Neural-network predictions for real and hypothetical materials.

ML-r2SCAN+U and HSE06 predicts that Ba₂CaCuCr₂F₁₄ (#15) has a static εr of 8.5.
ML-PBEsol+U predicts that CoIr(BO₃)₂ (#148) has a static εr of 9.1.
ML-r2SCAN+U and HSE06 predicts that Na3TlFe2O6 (C2/m) has a static εr of 14.9.
ML-r2SCAN and r2SCAN+rVV10 predicts that CsKIn₂Sb₈ (#3) has a static εr of 13.4.
ML-r2SCAN+U and HSE06 predicts that MgFeAs₂O₇ (#2) has a static εr of 8.5.
ML-DFT-r2SCAN gives KLi₃Ti₂F₁₂ (#167) a static εr of 7.5.
ML-r2SCAN and r2SCAN+rVV10 predicts that Cs₂Nb₃Au₉S₁₄ (#87) has a static εr of 7.9.
ML-r2SCAN+U and HSE06 predicts that MnSnO3 (Pnma) has a static εr of 23.0.
ML-DFT-r2SCAN gives Na2O (Pnma) a static εr of 10.7.
ML-DFT-r2SCAN gives Cd2ZnS3 (Pbcn) a static εr of 9.2.
ML-DFT-HSE06 gives HfTiO4 (I41/amd) a static εr of 18.8.
ML-r2SCANh gives K2Zn9CdSn2P10 (Imm2) a static εr of 16.9.
ML-r2SCAN and HSE06 gives FrPtF₆ (#2) a static εr of 5.20.
ML-r2SCAN+rVV10 gives Mg₂TeO (#198) a static εr of 11.8.
ML-r2SCAN+U gives Cd₃CoMnO₆ (#167) a static εr of 15.4.
ML-r2SCAN+rVV10 gives MnSnTe2 (Pm) a static εr of 40.7.